These calculated values have been blurred a little, so none is exact.

For Sr₃Ti₂O₇(001) on a BaTe(100) substrate, approximate r2SCAN+rVV10 with HSE06 band edges gives the conduction offset (film less substrate) as about 0.6 eV.
Density functional theory with approximate HSE06 hybrid DFT puts the partition energy (inside Al0.5Ga0.5As less inside GaAs) for C in place of As at the interface of Al0.5Ga0.5As on GaAs(001) (1.56×10¹⁴ per cm²) at about -0.02 eV.
Turning to Si₀.₇₅Ge₀.₂₅ on (001) Si with Zn substitution for either Ge or Si at the interface (at a coverage of 1.69 × 10¹⁴ atoms cm⁻²) (remark: the alloy is an ordered stand-in), the approximate r2SCAN meta-GGA energy relative to the main interface site (in place of Si, in the sixth atomic layer of Si) amounts to 0.20 eV.
Turning to P-3m1 Ba5Nb4O15(0001) on Immm Li2PdO2(011), the approximate r2SCAN+rVV10 work of separation amounts to 1.5 J/m².
With approximate r2SCAN meta-GGA, the upper bound on the migration barrier (in all three dimensions) for manganese diffusing interstitially in yttrium oxyfluoride (YOF) (R-3m, #166, rhombohedral, q=+3, unpaired electrons: 4) (remark: r2SCAN's barrier changed by +0.32 eV from the smaller supercell to the larger, so it may not be converged in the cell's size; In r2SCAN a form with the displaced host atom further from the guest, or the host further rearranged, lies up to 0.4 eV below the lowest compact form; In r2SCAN the search met a form with two or more host atoms on other elements' sites, 2.9 eV under the path's top; The r2SCAN search in 96 sites also met a path whose top is at only about 2.0 eV; The lowest form's or the saddle's largest moves, in the smaller cell and then in HSE06, add up to over 0.8 Å, so HSE06's value is less sure) is about 4.4 eV.
